Estimated by a model fitted to DFT

{"formula": "o-HfO2", "sg": "Pca21", "case": "Y at a Hf site next to a Na interstitial", "xc": "ML-predicted HSE06", "equilibrium binding energy at the host's own trapped hole's level [eV]": -0.04}
{"formula": "3C-SiC", "case": "Al at a site normally held by Si next to one Al atom in place of a host Si atom", "xc": "ML-predicted HSE06", "binding energy of the neutral pair [eV]": 0.17}
{"formula": "low quartz (SiO2)", "case": "substitutional Sc on the Si sublattice paired with a vacancy on the Si site", "xc": "surrogate HSE06", "binding energy (attraction positive) for Sc_Si(+1) + v_Si(0) → Sc_Si–v_Si(+1) [eV]": 3.63}
{"formula": "wurtzite AlN", "case": "Sr at a site normally held by Al directly beside a vacancy on the N sublattice", "xc": "ML-predicted HSE06", "association energy for Sr_Al(0) + v_N(+1) → Sr_Al–v_N(+1) [eV]": 2.84}
{"formula": "monoclinic ZrO2", "case": "nearest-neighbor pair of substitutional lithium on the zirconium sublattice and substitutional carbon on the zirconium sublattice", "xc": "ML-predicted HSE06", "fixed-charge binding energy for C_Zr(0) + Li_Zr(-1) → C_Zr–Li_Zr(-1) [eV]": 1.34}